Machine-learning estimates for possibly hypothetical materials (not simulated directly):

[ML-r²SCAN] molybdenum containing dissolved lanthanum at 650 kelvin: free energy change per solute atom on segregation from the bulk to grain boundaries = -2.15 eV